Surrogate-model predictions

CaIn2P2(0001) on SrGd2O4(001) | ML-predicted r²SCAN+rVV10 | work of separation: 0.96 J/m²
P4/mmm FePt(101) on Pmc21 AlInN2(010) [wurtzite (10-10)] | ML-predicted r²SCAN+rVV10 (remark: this method failed a lab check: work of separation) | work of separation: 1.77 J/m²
I41/a BaMoO4(001) on Pbam Ca2SnO4(010) | ML-predicted r²SCAN+rVV10 | work of separation: 0.85 J/m²
Mo3Si(110) on CaS(100) | ML-predicted r²SCAN+rVV10 (remark: this method failed a lab check: work of separation) | work of separation: 1.74 J/m²
Ti5Se4(100) on BeS(100) | ML-predicted r²SCAN+rVV10 (remark: this method failed a lab check: work of separation) | work of separation: 0.83 J/m²
Nb3Si2(100) on Pd4Se(001) | ML-predicted r²SCAN+rVV10 | work of separation: 4.76 J/m²
MgTiO3(01-12) on Cu3TaS4(110) | ML-predicted r²SCAN+rVV10 | work of separation: 0.68 J/m²
In(110) on trigonal SiO2(10-11) | ML-predicted r²SCAN+rVV10 (remark: this method failed a lab check: work of separation) | work of separation: 1.47 J/m²
YAg(100) on CuAu(110) | ML-predicted r²SCAN+rVV10 | work of separation: 3.24 J/m²
Na3Sb(0001) on Te2O5(001) | ML-predicted r²SCAN+rVV10 | work of separation: 1.57 J/m²
BaNb4O6(100) on ZnGa2O4(100) | ML-predicted r²SCAN+rVV10 (remark: this method failed a lab check: work of separation) | work of separation: 2.98 J/m²
Ti8C5(0001) on LaH2(111) | ML-predicted r²SCAN+rVV10 | work of separation: 2.7 J/m²